## orthorhombic neodymium chromite
ML-r2SCAN results
hole Frohlich coupling: 4

## K3SbO3 (I-43m)
ML-r2SCAN results
hole Frohlich coupling: 10

## MnNiBi (F-43m)
ML-r2SCAN results
hole Frohlich coupling: 0.29

## thallium metavanadate (TlVO3) (C2/c)
ML-r2SCAN results
hole Frohlich coupling: 6

## AgHg2GaS4 (P3)
ML-r2SCAN results
hole Frohlich coupling: 1.6

## Cu2Mg(PO4)2 (I-4m2)
ML-r2SCAN+U results
hole Frohlich coupling: 6

## CaMgVO4Br (C2/c)
ML-r2SCAN results
hole Frohlich coupling: 8

## BaCaSi (Pnma)
ML-r2SCAN results
hole Frohlich coupling: 0.9

## Li2GeSe4 (C2/m)
ML-r2SCAN+rVV10 and r2SCAN results
hole Frohlich coupling: 1.5

## Ga8BiAs7 (F-43m)
ML-r2SCAN results
hole Frohlich coupling: 0.12

## Sr15SnO17 (Pmm2)
ML-r2SCAN+rVV10 and r2SCAN results
hole Frohlich coupling: 6

## K2NaOBr (P4/mmm)
ML-r2SCAN results
hole Frohlich coupling: 8

## Rb3AlGe4 (Pmmn)
ML-r2SCAN results
hole Frohlich coupling: 1.4

## AgCd2InS4 (I-4)
ML-r2SCAN results
hole Frohlich coupling: 1.0

## K3Tl(SeO4)2 (P-3m1)
ML-r2SCAN results
hole Frohlich coupling: 11

## CaAl2SeS3 (P1)
ML-r2SCAN results
hole Frohlich coupling: 3.1

## SrZnPbF6 (P3)
ML-r2SCAN results
hole Frohlich coupling: 10

## BaTa(BF4)F6 (P2/c)
ML-r2SCAN results
hole Frohlich coupling: 27

## lithium antimonide (Li3Sb) (P6_3/mmc)
ML-r2SCAN+rVV10 and r2SCAN results
hole Frohlich coupling: 1.0

## Ca8Mg12Te5Se10S5 (R3)
ML-r2SCAN+rVV10 and r2SCAN results
hole Frohlich coupling: 2.1

## SrMgVO4F (C2/c)
ML-r2SCAN results
hole Frohlich coupling: 10

## cesium borohydride (CsBH4) (P4_2/nmc)
ML-r2SCAN results
hole Frohlich coupling: 9

## palladium(II) chloride (PdCl2) (C2/c)
ML-r2SCAN+rVV10 and r2SCAN results
hole Frohlich coupling: 0.24

## strontium borohydride (Sr(BH4)2) (Pbcn)
ML-r2SCAN results
hole Frohlich coupling: 6